The Mn_Mg defect in hexagonal magnesium boron nitride was studied in ML-r2SCAN with HSE06 band edges (remark: further charges may be stable), where its (+1/0) CTL above the VBM equals 1.15 eV.

Within ML-r2SCAN with HSE06 band edges, the N_i defect in AlIn3Ga8N12 (space group C2/c) (remark: further charges may be stable) is found to have a (+1/0) CTL above the VBM of 1.68 eV.

Within ML-DD-RSH-CAM, the H_i defect in LuVO4 (lutetium orthovanadate) (space group I41/a) (remark: further charges may be stable) is found to have a (+1/0) CTL above the VBM of 2.53 eV.

Si on Ga's site in Lu5GaS9 (space group P-1) was studied in ML-r2SCAN with HSE06 band edges (remark: further charges may be stable), where its (+1/0) CTL above the VBM equals 2.73 eV.